Estimates, from a fitted model

Columns: ML-estimated bandgap [electronvolts]; ML-estimated coefficient of linear thermal expansion [ppm/K]; ML-estimated bulk modulus B [gigapascals]; ML-estimated indentation hardness [GPa]
LiGaSe₄Ge₂S₂ is 2.71, 10, 30, 3.30
Ba₇SnSi₄S₁₅ is 3.22, 16, 37, 2.40
Sn₀.₉₈In₀.₀₂Se₂ is 1.15, 12, 32, 1.46
Sm₀.₂₅Eu₀.₇₅N is 1.19, 10, 140, 8.8
YbYO₃ is 4.48, 7.9, 150, 9.4
Cs6NaZn13Si3As15 is 1.07, 20, 37, 3.52
SrErBSe₄ is 2.37, 13, 44, 2.77
Mg₆O₅Se is 5.64, 13, 130, 6.4